Estimated by a model fitted to DFT

- P42/nmc ZrO2(001) covered by I4/mmm HfH2(101): ML-predicted r²SCAN+rVV10 (remark: this method failed a lab check: work of separation) interface separation energy 1.75 J m-2
- I4/mcm Pt3Ge(211) on P63/mmc Co(10-10): ML-predicted r²SCAN+rVV10 interface separation energy 3.51 J m-2